Estimated by a model fitted to DFT

{"compound": "hexagonal Nb3S4 (10-10)/cubic BaF2 (110) junction", "method": "ML-estimated r²SCAN+rVV10", "remark": "this method failed a lab check: work of separation", "work of separation [J m⁻²]": 0.88}
{"compound": "P63/mcm Y5Ge3(10-10) on Fm-3m Pb(111)", "method": "ML-estimated r²SCAN+rVV10", "work of separation [J m⁻²]": 1.89}
{"compound": "tetragonal HfO2 (100)/α-B6O (01-12) junction", "method": "ML-estimated r²SCAN+rVV10", "work of separation [J m⁻²]": 2.74}
{"compound": "tetragonal BaTiO3 (110)/perovskite GdScO3 (001) junction", "method": "ML-estimated r²SCAN+rVV10", "work of separation [J m⁻²]": 2.85}